# A fitted model's guesses (not first-principles results)

We ran ML-r2SCAN on monoclinic O6 Sc2 Sn1 Zn1 in No. 14 (at 300 K) and found that its heat capacity weighted anharmonic linewidth percent of frequency is 4.35.

When rhombohedral F6 O6 Pb6 Te1 in No. 148 (at 300 K) is calculated with ML-r2SCAN, the heat capacity weighted anharmonic linewidth percent of frequency is 5.83.

We ran ML-r2SCAN on tetragonal Ag1 O4 Tc1 in No. 88 (at 300 K) and found that its heat capacity weighted anharmonic linewidth percent of frequency is 6.67.

When orthorhombic Ni(IO$_3$)$_2$·2H$_2$O in No. 61 (at 300 K) is calculated with ML-r2SCAN+rVV10, the heat capacity weighted anharmonic linewidth percent of frequency is 3.54.